At the ML-r2SCAN+rVV10 with HSE06 band edges level, the cubic tetracalcium trialuminate (100)/orthorhombic cesium lead bromide (010) interface shows a valence band step from CsPbBr3 to Ca4Al6O13 of -2.26 eV.
According to ML-r²SCAN, amorphous La58Si22Y20 oxide (remark: a learned potential made the glass) has a predicted bandgap with tail states of 4.19 eV.
According to ML-r2SCAN+rVV10 with HSE06 band edges, gold (111) in contact with lead(II) oxide (001) has a barrier height Φ_Bn of 1.05 eV.
According to ML-HSE, a substitutional B impurity at the P site in hexagonal ordered Sr0.5Ca0.5P (P-62m, #189) (remark: further charges may be stable) has a (0/-1) defect level above the top of the valence band of 0.88 eV.
At the ML-r²SCAN level, V in W at 750 K shows a ΔG_seg (bulk → GB) of -0.16 eV.
At the ML-r2SCAN, quasi-harmonic to first order level, orthorhombic AlO4Sb (Cmmm, #65) shows an average linear CTE at 300 K (r2SCAN) of 4.6 ppm/K.
According to ML-r2SCAN+rVV10 with HSE06 band edges, the tetragonal zinc germanium phosphide (100)/tetragonal Ba4Sb2O (001) interface has a valence band step from Ba4Sb2O to ZnGeP2 of -0.46 eV.
According to ML-r²SCAN, tetragonal CGa6Nb2O28Si3Sr6 (P4/nmm, #129) has an ε(0) of 16.6.